# A fitted model's guesses for known or invented materials

Calculations on Sr2Cd2B3W5 (R-3m, No. 166) with ML-DFT-PBEsol yield an intrinsic resistivity at 300 K of 35 uOhm cm.
With ML-PBEsol with spin–orbit coupling, we obtain for Mg4Pd5Ag (P4/mmm) an intrinsic resistivity at 300 K of 4.3 uOhm cm.